According to ML-DFT (r2SCAN), ZnW15 in Pm-3m, #221 has a K0 of 306 GPa.

According to ML-DFT (r2SCAN), CaHfGe2 in Pna21, #33 has a K0 of 80 GPa.